Surrogate-model predictions

## Ti5Se4 (110) [I4/m] grown on PdGe (101) [Pnma]
ML-estimated r2SCAN+rVV10 results
ideal work of separation (W_sep): 1.5 J/m^2

## NiSi (111) [Pnma] grown on LiC (101) [Immm]
ML-estimated r2SCAN+rVV10 results
remark: this method failed a lab check: work of separation
ideal work of separation (W_sep): 1.3 J/m^2

## Cr (100) [Im-3m] grown on SrS (100) [Fm-3m]
ML-estimated r2SCAN+rVV10 results
remark: this method failed a lab check: work of separation
ideal work of separation (W_sep): 0.8 J/m^2

## I4/mmm In(101) on P-3m1 CaZn2P2(0001)
ML-estimated r2SCAN+rVV10 results
remark: this method failed a lab check: work of separation
ideal work of separation (W_sep): 0.8 J/m^2

## CoGe2 (201) [Cmce] grown on PaIr3 (110) [Pm-3m]
ML-estimated r2SCAN+rVV10 results
ideal work of separation (W_sep): 4.2 J/m^2

## Ni3Si (110) [Pm-3m] grown on CdCl2 (0001) [R-3m]
ML-estimated r2SCAN+rVV10 results
remark: this method failed a lab check: work of separation
ideal work of separation (W_sep): 0.8 J/m^2

## ZnV2O6 (001) [C2/m] grown on HfO2 (111) [Fm-3m]
ML-estimated r2SCAN+rVV10 results
ideal work of separation (W_sep): 0.9 J/m^2

## PdCoO2 (0001) [R-3m] grown on K2Te (111) [Fm-3m]
ML-estimated r2SCAN+rVV10 results
remark: this method failed a lab check: work of separation
ideal work of separation (W_sep): 1.5 J/m^2

## TmTl (110) [Pm-3m] grown on WN (0001) [P-6m2]
ML-estimated r2SCAN+rVV10 results
ideal work of separation (W_sep): 4 J/m^2

## BaAg2 (011) [Imma] grown on Ir (100) [Fm-3m]
ML-estimated r2SCAN+rVV10 results
ideal work of separation (W_sep): 2.7 J/m^2

## Pm-3m YPt3(110) on Pm-3m SrTiO3(100)
ML-estimated r2SCAN+rVV10 results
remark: this method failed a lab check: work of separation
ideal work of separation (W_sep): 1.9 J/m^2

## Ti (10-10) [P63/mmc] grown on NiSb (10-11) [P63/mmc]
ML-estimated r2SCAN+rVV10 results
ideal work of separation (W_sep): 4.1 J/m^2

## Yb3Si5 (10-11) [P-62m] grown on SmSI (0001) [R-3m]
ML-estimated r2SCAN+rVV10 results
remark: this method failed a lab check: work of separation
ideal work of separation (W_sep): 0.7 J/m^2

## P4/mmm NbIr(110) on Pmn21 AgCu2PS4(010)
ML-estimated r2SCAN+rVV10 results
remark: this method failed a lab check: work of separation
ideal work of separation (W_sep): 2.5 J/m^2

## Cr3C2 (100) [Pnma] grown on AlAs (100) [F-43m]
ML-estimated r2SCAN+rVV10 results
remark: this method failed a lab check: work of separation
ideal work of separation (W_sep): 3 J/m^2

## Fm-3m LaH2(111) on P4/nmm LaCuOS(001)
ML-estimated r2SCAN+rVV10 results
remark: this method failed a lab check: work of separation
ideal work of separation (W_sep): 1.4 J/m^2

## CaTi2O4 (001) [Cmcm] grown on InGaO3 (0001) [P63/mmc]
ML-estimated r2SCAN+rVV10 results
remark: this method failed a lab check: work of separation
ideal work of separation (W_sep): 2.2 J/m^2

## TiGe2 (111) [Fddd] grown on Ba2OTe (001) [P4/nmm]
ML-estimated r2SCAN+rVV10 results
remark: this method failed a lab check: work of separation
ideal work of separation (W_sep): 0.5 J/m^2

## CdS (0001)A [P63mc] grown on AlAs (111)B [F-43m]
ML-estimated r2SCAN+rVV10 results
ideal work of separation (W_sep): 1.9 J/m^2

## Ti5Te4 (100) [I4/m] grown on Ta (100) [Im-3m]
ML-estimated r2SCAN+rVV10 results
ideal work of separation (W_sep): 1.9 J/m^2

## PdCoO2 (0001) [R-3m] grown on IrGe (001) [Pnma]
ML-estimated r2SCAN+rVV10 results
ideal work of separation (W_sep): 4.1 J/m^2

## LiZn (100) [Fd-3m] grown on InGaP2 (100) [P-4m2] [zincblende (110)]
ML-estimated r2SCAN+rVV10 results
remark: this method failed a lab check: work of separation
ideal work of separation (W_sep): 1.4 J/m^2

## SrIn2P2 (0001) [P63/mmc] grown on K3OI (100) [Pm-3m]
ML-estimated r2SCAN+rVV10 results
ideal work of separation (W_sep): 1.3 J/m^2

## Fm-3m HgPo(100) on Ia-3 Lu2O3(100)
ML-estimated r2SCAN+rVV10 results
remark: this method failed a lab check: work of separation
ideal work of separation (W_sep): 0.9 J/m^2